Predictions of a model fitted to DFT for possibly hypothetical materials (not simulated directly).

We ran ML-r2SCAN+rVV10 with HSE06 band edges on R-3m Ca2AsI(10-14) on R-3 BaSnF6(01-12), fit 3 and found that its valence offset (film less substrate) is 6.36 eV.
When an InGaP$_{2}$(100) [zincblende (110)]/Si(110) junction is calculated with ML-r2SCAN+rVV10 with HSE06 band edges, the valence offset (film less substrate) is -0.24 eV.
When I4/mmm Ba2SnO4(001) on I-42m Cu2HgSiTe4(110), fit 3 is calculated with ML-r2SCAN+rVV10 with HSE06 band edges, the valence offset (film less substrate) is -1.66 eV.
We ran ML-r2SCAN+rVV10 with HSE06 band edges on I4/mcm KInTe2(211) on Cmc21 Si2N2O(100) and found that its valence offset (film less substrate) is 2.36 eV.
When a SrZnO$_{2}$(001)/SiS$_{2}$(100) junction is calculated with ML-r2SCAN+rVV10 with HSE06 band edges, the valence offset (film less substrate) is 0.68 eV.
We ran ML-r2SCAN+rVV10 with HSE06 band edges on a NaErS$_{2}$(10$\bar{1}$4)/FeAs$_{2}$(001) junction (remark: 4f levels left out) and found that its valence offset (film less substrate) is -1.47 eV.
When Pnma La2TiO5(100) on Pnma YCuS2(100) is calculated with ML-r2SCAN+rVV10 with HSE06 band edges, the valence offset (film less substrate) is -2.29 eV.
When a KPrO$_{2}$(10$\bar{1}$4)/CaF$_{2}$(110) junction, coincidence cell 2 is calculated with ML-r2SCAN+rVV10 with HSE06 band edges (remark: 4f levels left out), the valence offset (film less substrate) is 3.42 eV.
When a SrSi$_{6}$N$_{8}$(100)/tetragonal GeS$_{2}$(100) junction is calculated with ML-r2SCAN+rVV10 with HSE06 band edges, the valence offset (film less substrate) is -0.78 eV.
We ran ML-r2SCAN+rVV10 with HSE06 band edges on a CuSbS$_{2}$(100)/SnO(001) junction and found that its valence offset (film less substrate) is -0.49 eV.
When a ZnSnF$_{6}$(01$\bar{1}$2)/tetragonal PbTiO$_{3}$(100) junction is calculated with ML-r2SCAN+rVV10 with HSE06 band edges, the valence offset (film less substrate) is -4.57 eV.
When a CuAlSe$_{2}$(110)/hexagonal GaN(10$\bar{1}$0) junction is calculated with ML-r2SCAN+rVV10 with HSE06 band edges, the valence offset (film less substrate) is 1.14 eV.
When a MgSiN$_{2}$(120)/Si$_{2}$N$_{2}$O(100) junction, coincidence cell 4 is calculated with ML-r2SCAN+rVV10 with HSE06 band edges, the valence offset (film less substrate) is 0.97 eV.
When a SrF$_{2}$(111)/Si$_{3}$Ge(112) [diamond structure (110)] junction is calculated with ML-r2SCAN+rVV10 with HSE06 band edges, the valence offset (film less substrate) is -6.11 eV.
When a CuGaTe$_{2}$(110)/CaF$_{2}$(111) junction is calculated with ML-r2SCAN+rVV10 with HSE06 band edges, the valence offset (film less substrate) is 5.42 eV.
When a ScAlN$_{2}$(100) [wurtzite (11-20)]/CaPdF$_{6}$(11$\bar{2}$0) junction is calculated with ML-r2SCAN+rVV10 with HSE06 band edges, the valence offset (film less substrate) is 2.77 eV.